<!-- SeF$_4$ ML-estimated bulk modulus: 9.3 GPa -->
Room-temperature ML-estimated Vickers hardness of Mn$_7$GeS$_{12}$: 4.7 GPa